Wherever a method is named below, the value is a machine-learned estimate of what it would give, not a calculation or measurement. Some random noise has been added.

Using ML-estimated HSE06, we find that the pair stabilization energy (energy saved by combining two neutral defects into a neutral complex) for a pair of adjacent defects in Ge comprising an extra Ru atom between lattice sites and S at an interstitial site is about 1.2 eV.
System: a pair of adjacent defects in Si (Fd-3m) comprising the Mn_i defect and interstitial S; functional: ML-estimated HSE06; pair stabilization energy (energy saved by combining two neutral defects into a neutral complex): 1.36 eV.
Result for substitutional Ga directly beside the Ag_Ge substitutional defect in Ge, ML-estimated HSE06 level, binding energy (cost of moving the two defects far apart, all species neutral): 0.3 eV.
For the binding energy (cost of moving the two defects far apart, all species neutral) for a defect pair in Si with the Y_Si substitutional defect next to the N_Si substitutional defect, the ML-estimated HSE06 value is 3.10 eV.
Checked the ML-estimated HSE06 pair binding energy (neutral charge states, negative if unbound) for silicon with a single Co atom replacing Si sitting right next to substitutional C on the Si site and got 0.3 eV.
Here the binding energy (energy released when two neutral defects form a neutral pair) for the first-neighbour pair formed by Br on a host lattice site and Hf at an interstitial site in Ge is given by ML-estimated HSE06 as 2.2 eV.
In this work, the binding energy (drop in energy from two distant neutral defects to one neutral pair) for a single Ru atom replacing Si with the Zr interstitial as its nearest neighbour in Si at the ML-estimated HSE06 level is 2.0 eV.
Our ML-estimated HSE06 estimate of the defect-defect binding energy for the F_i defect paired with Cd occupying one Si site at nearest-neighbour distance in SiGe (F-43m) (remark: all defects neutral) is about 0.9 eV.
